Estimated by a model fitted to DFT

* HfO2 in Pca21, B on Hf's site next to C on Hf's site: ML-predicted HSE06 hybrid DFT E_bind (> 0 is attractive) for B_{Hf}⁻ + C_{Hf}⁴⁻ ⇌ (B_{Hf}-C_{Hf})⁵⁻ 0.65 eV